Note: every value here is a machine-learned estimate of the named method's result; none was calculated or measured. Some random noise has been added.

Here the segregation energy per dopant atom for a single S interstitial at the interface that Si(110) forms with Be (remark: an idealized interface) is given by estimated r2SCAN as -1.6 eV.
We consider O on the Ge sublattice in the first coordination shell of one H atom in an interstitial position in SiGe, for which the estimated HSE06 neutral-pair binding energy (positive when the pair is more stable than its separate neutral parts) is 2.3 eV.
Within the estimated r2SCAN approximation, the segregation energy for one Li atom in an interstitial position at the plane of contact between RhIn and Si(001) (remark: an idealized interface) takes the value -0.8 eV.
The estimated r2SCAN+rVV10 prediction for the relaxed work of separation of an overlayer of In(101) on orthorhombic perovskite-type LaGaO3(120) with an amount of O equivalent to 0.25 ML at the buried interface (remark: this method failed a lab check: a work of adhesion's change between two substrates) is about 1.21 J/m².
This section concerns the Pb(111)/Zr-ended Zr2SnC(0001) (211 MAX structure) boundary decorated with H at a coverage of 1.14 ML (remark: this method has passed no lab check, and failed one on pairs that react), whose relaxed work of adhesion in estimated r2SCAN+rVV10 is 0.7 J/m².
Result for a vacant site bordered by one Mg and one In in substitutional positions in Ge (Fd-3m) (remark: all defects neutral), estimated HSE06 level, total vacancy-dopant binding energy: about 2.65 eV.
The estimated r2SCAN data give the dopant segregation energy (positive if the dopant prefers the semiconductor interior to every interface site) for a single Hf interstitial at the boundary between Si(001) and a film of amorphous Zr0.9Al0.1O1.95 (remark: an idealized interface; a learned potential made the glass) as -2.7 eV.
Applied to the Ba_Zn substitutional defect paired with the F-on-S substitution at nearest-neighbour distance in ZnS, estimated HSE06 gives the pair dissociation energy (energy needed to split the neutral pair into isolated neutral defects) as about 1.87 eV.
System: the B-on-Mo substitution immediately neighbouring O substituting for Se in monolayer MoSe2; functional: estimated HSE06; pair dissociation energy (energy needed to split the neutral pair into isolated neutral defects): about 0.42 eV.
The predicted neutral-pair binding energy for a vacancy left by a missing Si atom and an interstitial Na atom in adjacent positions in the 4H-SiC lattice, using estimated HSE06, is about 6.5 eV.
This section concerns a single Te atom replacing Si with the C interstitial as its nearest neighbour in Si (Fd-3m), whose complex binding energy (sum of the two neutral formation energies minus that of the neutral pair) in estimated HSE06 is about 0.5 eV.
In estimated HSE06, the total association energy (energy released when the vacancy and all dopants come together, all species neutral) associated with the vacancy-dopant cluster SSe2V in silicon is 8.0 eV.
The table lists the estimated r2SCAN relaxed interfacial work of separation for the Sn(100)/TiSi(210) (FeB structure) interface after the addition of 1.0e15 atoms/cm² of O (remark: not checked against measurements) as 0.5 J/m2.
For the Os(0001)/YF3(001) (β-YF3 structure) interface after the addition of O at a dose of 9.2e14 cm^-2 (remark: not checked against measurements), the work of separation (relaxed separated slabs minus the joined interface, per unit area, with the impurity on its preferred side) expected from estimated r2SCAN is 0.21 J/m².
For a system consisting of Ag(001) in contact with HfO2(210) (polar orthorhombic hafnia structure) across an interface containing P at an areal density of 11.4 nm^-2 (remark: this method failed a lab check: a work of adhesion's change between two substrates), the estimated r2SCAN+rVV10 relaxed interfacial work of separation is 0.6 J/m2.
